Estimates, from a fitted model

Columns: ML-estimated forbidden gap [eV]; ML-estimated incompressibility [GPa]
Mg₀.₃₂Mn₀.₆₈GeN₂ is 2.7, 160
Mn₀.₁₄Zn₀.₈₆S is 3.5, 74
KYbCdO₃ is 3.7, 92
Ba₂TlYSe₅ is 1.8, 37.7
Cs₃P₀.₅Bi₁.₅Cl₉ is 3.1, 13.9
Cs₄Cd₉P₃Pd₂I₂₁ is 2.3, 13.9
Y0.1Tm0.9H3 is 2.4, 82
KCdP is 1.1, 35.2
KTa₃(TeSe₆)₂ is 1.1, 29.4
Al₁.₇In₀.₃CuAs₃.₅ is 1.1, 73
Sr0.3Pd0.7ZrS3 is 1.0, 68
BaLa₂Ti₅O₁₄ is 3.3, 135
cubic magnesium metaborate (space group Fd3̄m) is 8.4, 186
Ba₃.₈Eu₀.₂As₂S is 1.1, 35.6
Sr₁.₃Ca₀.₇ScSbO₆ is 3.9, 154
Yb₀.₄Ho₀.₆PO₄ is 4.5, 143